# Values estimated by a neural network for known or invented materials

BaTiN2 (space group R-3m, no. 166) by ML-r2SCAN meta-GGA → predicted band-gap energy 0.14 eV
cubic BaMoO3 (100) on rhombohedral InSe (0001) by ML-r2SCAN+rVV10 with HSE06 band edges (remark: this method failed a lab check) → Schottky barrier to the conduction band -0.12 eV
Ta3O7F (space group Cmmm, no. 65), (221) face, from the bulk band edges by ML-r2SCAN meta-GGA → E_vac − E_VBM 7.75 eV
Ca4SiNi3Sn3Se6 (space group P4mm, no. 99) by ML-HSE06 hybrid DFT → predicted band-gap energy 0.00 eV
TaNbPtO6 (space group P42/mnm, no. 136) by ML-HSE06 hybrid DFT → high-frequency relative permittivity 6.09
Ni2NF (space group I41/amd, no. 141) by ML-r2SCAN+rVV10 → isotopically pure average lattice thermal conductivity at room temperature (r2SCAN, BTE) 11.9 W/m·K
Au2TiSn (space group P4/mmm, no. 123) by ML-r2SCAN meta-GGA → formation energy per atom -0.27 eV atom⁻¹
Ca2TaNi (space group Pmmm, no. 47) by ML-r2SCAN meta-GGA → predicted band-gap energy 0.00 eV
amorphous silicon scandium oxide (Si0.7Sc0.3O1.85) by ML-r2SCAN meta-GGA (remark: a learned potential made the glass) → predicted E_gap (incl. tail states) 4.33 eV
Sc3WN5 (space group P-1, no. 2) by ML-r2SCAN+rVV10 → incompressibility 178 GPa
YMgScNi4Pd (space group P-62m) by ML-r2SCAN meta-GGA → plasma frequency ω_p 3.55 eV
V3Si on top of ZnO (10-10) by ML-r2SCAN meta-GGA → interfacial energy γ 0.60 J/m^2